{"formula": "junction between Sn and In₀.₁₂₅Al₀.₈₇₅Sb (substrate: InAs(001))", "xc": "ML-HSE06+SOC", "remark": "this method failed a lab check", "Ec(second layer) - Ec(first layer) [eV]": 0.61}
{"formula": "BiSrO₃", "sg": "P2₁/c", "xc": "ML-r2SCAN, quasi-harmonic to first order", "r2SCAN-calculated average linear thermal expansivity at T = 300 K [ppm/°C]": 11.1}
{"formula": "Al₄Ru₅Sc", "sg": "P4/mmm", "xc": "ML-DFT-PBEsol", "rigidity modulus [GPa]": 100}
{"formula": "Mo₇Na₉O₂₄", "sg": "R3̄", "xc": "ML-DFT-r2SCAN", "compression modulus [GPa]": 48.1}
{"formula": "InTbO3", "sg": "C2/c", "xc": "ML-r2SCAN+rVV10", "isotopically pure average lattice thermal conductivity at 300 K (r2SCAN, BTE) [W/(m·K)]": 6.2}
{"formula": "In₂CuAgTe₄", "sg": "P1̄", "xc": "ML-r2SCAN+rVV10", "direction-averaged coefficient of linear thermal expansion (CLTE) at 300 K [ppm/°C]": 7.9}
{"formula": "ZnMgGe₂As₄", "sg": "I4̄", "xc": "ML-r2SCAN+rVV10", "isotopically pure average lattice thermal conductivity at 300 K (r2SCAN, BTE) [W/(m·K)]": 15.0}
{"formula": "disilicon dinitride oxide (Si₂ON₂)", "sg": "Cmc2₁", "case": "F interstitial (Fᵢ)", "xc": "an ML model of the study of a defect (r2SCAN, against HSE06's band edges)", "remark": "further charges may be stable", "ΔHf of the defect at EF = E_VBM + Eg/2 in its most favorable growth limit [eV]": 2.00}
{"formula": "Al0.625Ga0.375As/GaAs0.5625P0.4375 on In0.5625Ga0.4375P(001)", "xc": "ML-HSE06+SOC", "remark": "this method failed a lab check", "Ev(first layer) - Ev(second layer) [eV]": -0.26}
{"formula": "PtAl₂/AlAs (001) contact", "xc": "ML-r2SCAN with HSE06 band edges", "remark": "this method failed a lab check", "n-type Schottky barrier height [eV]": 0.95}
{"formula": "Fe (110) bonded to lithium niobate-type LiTaO₃ (112̄0)", "xc": "ML-r2SCAN+rVV10 with HSE06 band edges", "n-type Schottky barrier height [eV]": 1.28}
{"formula": "ZnMgS₂", "sg": "P4̄m2", "xc": "ML-r2SCAN+rVV10", "remark": "without LO-TO splitting", "top zone-centre optical mode [cm-1]": 361}
{"formula": "TaSc₂LiO₆", "sg": "R3", "xc": "ML-DFT-r2SCAN", "remark": "without LO-TO splitting", "top zone-centre optical mode [cm-1]": 774}
{"formula": "K2Pd2Ge", "sg": "Immm", "xc": "ML-DFT-r2SCAN", "electrical resistivity at 300 K [μΩ-cm]": 25.8}
{"formula": "Ru (0001) bonded to scheelite-type HfGeO₄ (112)", "xc": "ML-r2SCAN+rVV10 with HSE06 band edges", "n-type Schottky barrier height [eV]": 2.85}
{"formula": "film of cubic CaTe (100) on monoclinic TiS₃ (001)", "xc": "ML-r2SCAN+rVV10 with HSE06 band edges", "Ev(film) - Ev(substrate) [eV]": 0.94}